Surrogate-model predictions

Formula	Functional	Remark	Ideal work of separation [J m⁻²]
cubic NaCl (100) with a tetragonal MoO2 (100) overlayer	estimated r2SCAN+rVV10	this method failed a lab check: work of separation	0.25
P63/mcm Ti5Si3(10-10) on Pm-3n Nb3Te(100)	estimated r2SCAN+rVV10	-	3.87
tetragonal CuAu (110) with a hexagonal MoN (10-10) overlayer	estimated r2SCAN+rVV10	-	2.63
orthorhombic V3B4 (001) with a D03 LaMg3 (110) overlayer	estimated r2SCAN+rVV10	-	2.88
monoclinic LuNbO4 (110) with a cubic MgAu (110) overlayer	estimated r2SCAN+rVV10	this method failed a lab check: work of separation	1.39
Fd-3m YNi2(100) on R-3m PdCoO2(01-15)	estimated r2SCAN+rVV10	-	3.64
orthorhombic CaZrO3 (100) with a D03 Fe3Si (110) overlayer	estimated r2SCAN+rVV10	this method failed a lab check: work of separation	1.92
P-3m1 HfSe2(0001) on R-3 YI3(0001)	estimated r2SCAN+rVV10	-	0.2
P63/mmc AuSn(10-10) on P63/mmc MoS2(0001)	estimated r2SCAN+rVV10	this method failed a lab check: work of separation	0.46
cubic TiN (100) with a monoclinic Cu6Sn5 (001) overlayer	estimated r2SCAN+rVV10	-	1.18
monoclinic LaNbO4 (110) with a hexagonal YB2 (10-11) overlayer	estimated r2SCAN+rVV10	this method failed a lab check: work of separation	1.63
K (110) bonded to Ti-terminated Ti5Si3 (0001)	estimated r2SCAN+rVV10	this method has passed no lab check, and failed one on pairs that react	0.83
hexagonal Ru (0001) with a cubic HfRu (100) overlayer	estimated r2SCAN+rVV10	-	5.13
Ibam Ti6Ge5(010) on F-43m CuCl(110)	estimated r2SCAN+rVV10	this method failed a lab check: work of separation	1.75
anti-ThCr2Si2-type Gd2BiO2 (001) with a hexagonal ZrB2 (0001) overlayer	estimated r2SCAN+rVV10	-	3.18
hexagonal CaAgP (10-10) with a cubic ZrRu (110) overlayer	estimated r2SCAN+rVV10	this method failed a lab check: work of separation	2.76